crystal	space group	system	theory	surface energy [J/m²]
BiAl3Sb4	P-43m	(100) surface	ML-r2SCAN+rVV10	0.6
(0 1 -1)-oriented Bi16GeO19(SO3)7 surface	P1	-	ML-r2SCAN	0.5
(0 1 0)-oriented CuTa16Mo7O48 surface	Cc	-	ML-r2SCAN	1.4
(1 1 0)-oriented Ca2Th2C5 surface	Cmc2_1	-	ML-r2SCAN	1.0
(11-28)-oriented LaRuAl3 surface	P6_3/mmc	-	ML-r2SCAN	1.5
(3 3 1)-oriented Ru6Y16Al7 surface	Fm-3m	-	ML-r2SCAN	1.3
(1 1 2)-oriented BaSn2Bi3 surface	Pmmn	-	ML-r2SCAN+rVV10	0.5
Li3MoO4	P-1	(010) surface	ML-r2SCAN	0.7